Output of a DFT surrogate for materials that may not exist (not simulated directly).

ML-r2SCAN, quasi-harmonic to first order run on Ba2ScZn4 (Immm) finished: mean linear thermal expansion coefficient at 300 K from r2SCAN = 18.5 ×10⁻⁶ K⁻¹
ML-r2SCAN, quasi-harmonic to first order run on LaNaO2 (R-3m) finished: mean linear thermal expansion coefficient at 300 K from r2SCAN = 17.2 ×10⁻⁶ K⁻¹
ML-DFT (r2SCAN) run on TiVSb (F-43m) finished: orientation-averaged linear expansion coefficient α(300 K) = 8.4 ×10⁻⁶ K⁻¹
ML-DFT (r2SCAN) run on Cu4AgBe3 (P4/mmm) finished: orientation-averaged linear expansion coefficient α(300 K) = 14.9 ×10⁻⁶ K⁻¹
ML-DFT (r2SCAN) run on ScP (Pnma) finished: orientation-averaged linear expansion coefficient α(300 K) = 9.7 ×10⁻⁶ K⁻¹
ML-r2SCAN, quasi-harmonic to first order run on Ni3Sb (I-43d) finished: mean linear thermal expansion coefficient at 300 K from r2SCAN = 14.6 ×10⁻⁶ K⁻¹
ML-DFT (r2SCAN) run on Ho4Ga9B3O24 (P3m1) finished: orientation-averaged linear expansion coefficient α(300 K) = 5.7 ×10⁻⁶ K⁻¹
ML-r2SCAN, quasi-harmonic to first order run on TlSiF5 (Imm2) finished: mean linear thermal expansion coefficient at 300 K from r2SCAN = 25.2 ×10⁻⁶ K⁻¹
ML-r2SCAN, quasi-harmonic to first order run on Ni6Pd8In (Fmmm) finished: mean linear thermal expansion coefficient at 300 K from r2SCAN = 13.4 ×10⁻⁶ K⁻¹
ML-r2SCAN, quasi-harmonic to first order run on CsPuPaSb6O21 (P-1) finished: mean linear thermal expansion coefficient at 300 K from r2SCAN = 4.9 ×10⁻⁶ K⁻¹
ML-DFT (r2SCAN) run on ordered Hf1.5Ti0.5InC (P3m1) finished: orientation-averaged linear expansion coefficient α(300 K) = 7.2 ×10⁻⁶ K⁻¹
ML-DFT (r2SCAN) run on ordered Ba0.5Ca0.5ZrO3 (Cmmm) finished: orientation-averaged linear expansion coefficient α(300 K) = 9.2 ×10⁻⁶ K⁻¹
ML-r2SCAN, quasi-harmonic to first order run on Y2CoAl8 (P4/mmm) finished: mean linear thermal expansion coefficient at 300 K from r2SCAN = 11.6 ×10⁻⁶ K⁻¹
ML-r2SCAN+rVV10, quasi-harmonic to first order run on Yb3Bi (Fm-3m) finished: mean linear thermal expansion coefficient at 300 K from r2SCAN = 18.6 ×10⁻⁶ K⁻¹
ML-r2SCAN, quasi-harmonic to first order run on FeRuAl (P3m1) finished: mean linear thermal expansion coefficient at 300 K from r2SCAN = 9.0 ×10⁻⁶ K⁻¹
ML-r2SCAN, quasi-harmonic to first order run on ScMgIn (P-62m) finished: mean linear thermal expansion coefficient at 300 K from r2SCAN = 14.1 ×10⁻⁶ K⁻¹
ML-r2SCAN, quasi-harmonic to first order run on Y12MnGa4Fe3Rh6 (R3) finished: mean linear thermal expansion coefficient at 300 K from r2SCAN = 10.8 ×10⁻⁶ K⁻¹
ML-DFT (r2SCAN) run on Ba2Ga2O5 (Ima2) finished: orientation-averaged linear expansion coefficient α(300 K) = 11.4 ×10⁻⁶ K⁻¹
ML-r2SCAN, quasi-harmonic to first order run on Dy3Ga5Cu3P (R-3) finished: mean linear thermal expansion coefficient at 300 K from r2SCAN = 14.3 ×10⁻⁶ K⁻¹
ML-r2SCAN, quasi-harmonic to first order run on V12CrAl3 (Pmmm) finished: mean linear thermal expansion coefficient at 300 K from r2SCAN = 7.9 ×10⁻⁶ K⁻¹
ML-DFT (r2SCAN) run on LaYNi4 (F-43m) finished: orientation-averaged linear expansion coefficient α(300 K) = 13.4 ×10⁻⁶ K⁻¹
ML-r2SCAN, quasi-harmonic to first order run on magnesium gallium oxide (MgGa2O4) (I-42d) finished: mean linear thermal expansion coefficient at 300 K from r2SCAN = 2.0 ×10⁻⁶ K⁻¹
ML-DFT (r2SCAN) run on RuAs (P213) finished: orientation-averaged linear expansion coefficient α(300 K) = 7.3 ×10⁻⁶ K⁻¹
ML-r2SCAN, quasi-harmonic to first order run on Hf2NbCo (Cmcm) finished: mean linear thermal expansion coefficient at 300 K from r2SCAN = 7.7 ×10⁻⁶ K⁻¹
ML-r2SCAN, quasi-harmonic to first order run on InAg8Pt (C2/m) finished: mean linear thermal expansion coefficient at 300 K from r2SCAN = 18.8 ×10⁻⁶ K⁻¹
ML-DFT (r2SCAN) run on Th6Mn2Si13B4 (C2/m) finished: orientation-averaged linear expansion coefficient α(300 K) = 9.5 ×10⁻⁶ K⁻¹
ML-r2SCAN, quasi-harmonic to first order run on Ta10C7 (C2/m) finished: mean linear thermal expansion coefficient at 300 K from r2SCAN = 4.7 ×10⁻⁶ K⁻¹
ML-r2SCAN, quasi-harmonic to first order run on Ta3WMo8 (Immm) finished: mean linear thermal expansion coefficient at 300 K from r2SCAN = 5.2 ×10⁻⁶ K⁻¹
ML-DFT (r2SCAN) run on ordered PbZr0.5Hf0.5O3 (P4mm) finished: orientation-averaged linear expansion coefficient α(300 K) = 4.7 ×10⁻⁶ K⁻¹
ML-r2SCAN+U run on CaCo6O11 (P2_1/m) finished: orientation-averaged linear expansion coefficient α(300 K) = 6.9 ×10⁻⁶ K⁻¹
ML-r2SCAN, quasi-harmonic to first order run on Sr16Sn7TeO32 (P2/m) finished: mean linear thermal expansion coefficient at 300 K from r2SCAN = 9.9 ×10⁻⁶ K⁻¹
ML-r2SCAN, quasi-harmonic to first order run on Ba24AuMo7O48 (P-1) finished: mean linear thermal expansion coefficient at 300 K from r2SCAN = 12.1 ×10⁻⁶ K⁻¹